Neither calculated nor measured, every value below is a machine-learned model's estimate of what the named method would find. Some random noise has been added.

For the segregation energy (final minus initial energy as the dopant leaves the semiconductor interior for the best interface site) for a single C atom replacing Si placed at the GdSi2 (ThSi2 type)-on-Si(001) interface (remark: an idealized interface), the surrogate r2SCAN value is -1.1 eV.
For the Cu_i defect added to a vacant site bordered by four Ga in substitutional positions in Si, the surrogate HSE06 interstitial binding energy (relative to the existing neutral cluster and a distant neutral interstitial, positive if bound) is about 2.3 eV.
The predicted dopant segregation energy for the O interstitial at the plane of contact between La5Si3 and Ge(001) (remark: an idealized interface), using surrogate r2SCAN, is about -4.5 eV.
Entry for the CuAl2/Si(001) interface with substitutional Mg on the Si site (remark: an idealized interface): surrogate r2SCAN energy of segregation (dopant at the optimal interface site minus dopant in the semiconductor) = -2.76 eV.
The entry for one B atom in place of a host Si atom at an interface site in the Zr5Si3/Si(111) stack (remark: an idealized interface) records the surrogate r2SCAN solute segregation energy (energy with the dopant at its preferred interface site less that with it in the semiconductor) as -0.7 eV.
Question: For the Ag(001)/rock salt-type TiC(001) boundary decorated with an amount of Mn equivalent to 1 ML (remark: this method has passed no lab check, and failed one on pairs that react), what is the relaxed interfacial work of separation in surrogate r2SCAN+rVV10? Answer: about 2.9 J/m2.
The surrogate HSE06 prediction for the pair binding energy (energy of the isolated neutral defects minus that of the neutral pair) of Au occupying one Ge site and the Al-on-Si substitution in adjacent positions in the SiGe, ordered as zinc blende (the real alloy is random) lattice is 0.7 eV.
For the segregation energy (best interface site versus semiconductor bulk, negative values favour pile-up) for Hf5Ge3 on SiGe(110) with F at an interstitial site at the interface (remark: an idealized interface), the surrogate r2SCAN value is -1.75 eV.
System: the defect in Ge made by adding interstitial O to the vacancy-centred C4V cluster; functional: surrogate HSE06; capture energy (drop in energy on adding one neutral interstitial to the neutral cluster): 1.8 eV.
Surrogate r2SCAN predicts the segregation energy (dopant energy at the best interface site minus that inside the semiconductor) for TiGa3 on Si(001) with P substituting for Si at the interface (remark: an idealized interface) to be about -0.4 eV.
For interstitial Cl bound to the In3V cluster in silicon, the capture energy (drop in energy on adding one neutral interstitial to the neutral cluster) expected from surrogate HSE06 is about 4.0 eV.
The entry for the nearest-neighbour pair of a substitutional N atom and one F atom in place of a host C atom in C (remark: all defects neutral) records the surrogate HSE06 pairwise binding energy as about 5.3 eV.
What does surrogate HSE06 give for the defect-defect binding energy of cuprite Cu2O containing substitutional Cl on the O site and a single Cr interstitial as nearest neighbours (remark: all defects neutral)? 0.59 eV.
